Estimates, from a fitted model

For each compound: ML-estimated Debye temperature [kelvins]; ML-estimated coefficient of thermal conductivity [W/(m K)]; ML-estimated polycrystalline shear modulus [GPa]; ML-estimated volume modulus [GPa]
Mo0.06W0.94C1.007: 660, 96, 299, 395
Co1 Cr1 Fe1 Ni1 Rh1: 400, 23.5, 81, 183
CrNb3O6: 524, 3.10, 91, 187
TlH2C3Se0.92S0.08: 166, 1.74, 6.8, 15.3
Gd2 Ni1 O5 Sr1 (space group Immm): 365, 2.30, 71, 134
LiFe0.95Ni0.05As: 306, 5.2, 33.0, 61
Hf2 Na2 O1 Sb2: 189, 1.42, 27.5, 58
Au1 O3: 217, 7.2, 21.9, 34.2